Estimated by a model fitted to DFT

- HfO2 (Pca21), interstitial Li and Cd on the Hf sublattice on neighbouring sites: estimated HSE06 (remark: shallow levels aren't counted) transition level for 0/-1 relative to the VBM 0.92 eV
- wurtzite GaN, interstitial Ga next to interstitial H: ML-estimated HSE06 (remark: shallow levels aren't counted) +4/+2 charge-state transition energy above the VBM 0.91 eV
- wurtzite AlN, I on the N sublattice in the first coordination shell of N at an interstitial site: estimated HSE06 (remark: shallow levels aren't counted) ε(+3/+2) above the valence band maximum 0.67 eV
- theta-Al2O3, Zr at a site normally held by Al directly beside one Si atom in place of a host Al atom: ML-estimated HSE06 (remark: shallow levels aren't counted) thermodynamic charge transition level (0/-1) from the valence band 6.17 eV
- Hf0.5Zr0.5O2 in hafnia's polar orthorhombic form, with Hf and Zr in alternate (001) planes, complex of Sc in place of one Zr atom and substitutional Y on the Zr sublattice: surrogate HSE06 (remark: shallow levels aren't counted) location of ε(+1/0) above the valence band edge 0.54 eV
- β-Ga2O3 (C2/m), C substituting for O next to a V_Ga vacancy: estimated HSE06 (remark: shallow levels aren't counted) thermodynamic +4/+3 level above the valence band 1.6 eV
- 3C-SiC (F-43m), interstitial H atom with a single Mn interstitial as its nearest neighbour: ML-estimated HSE06 (remark: shallow levels aren't counted) thermodynamic +1/0 level above the valence band 1.66 eV
- cubic Y2O3 (Ia-3), Mg-on-Y substitution with the Hf-on-Y substitution as its nearest neighbour: ML-estimated HSE06 (remark: shallow levels aren't counted) ε(0/-1) − E_V 5.4 eV
- c-Si, Cr_i-K_i pair: ML-HSE06 (remark: shallow levels aren't counted) transition level above valence band (+2/+1) 0.69 eV
- monoclinic ZrO2, one C atom in an interstitial position immediately neighbouring La at a site normally held by Zr: ML-estimated HSE06 (remark: shallow levels aren't counted) (-2/-3) level measured from the valence band maximum 3.88 eV
- InGaZnO4 (P2/m), nearest-neighbor pair of an O_i interstitial and Al in place of one In atom, an ordered alloy: ML-predicted HSE06 (remark: shallow levels aren't counted) transition level above valence band (0/-2) 2.88 eV
- hexagonal La2O3, Sr at a La site beside C replacing a La atom: estimated HSE06 (remark: shallow levels aren't counted) transition level for +2/+1 relative to the VBM 0.71 eV
- alpha-quartz SiO2 (P3221), Al on Si's site next to interstitial Li: ML-predicted HSE06 (remark: shallow levels aren't counted) 0/-2 thermodynamic level (from VBM) 7.54 eV